Surrogate-model predictions

crystal	system	functional	result
monoclinic HfO2	vacancy left by a missing Hf atom immediately neighbouring the N_i defect	ML-predicted HSE06	binding energy of the pair in charge state +3 3.47 eV
bixbyite In2O3	nearest-neighbour configuration of the Y_In substitutional defect and H at an interstitial site	ML-HSE06	stabilization energy of the pair in Y_In(0) + H_i(+1) → Y_In–H_i(+1) 0.1 eV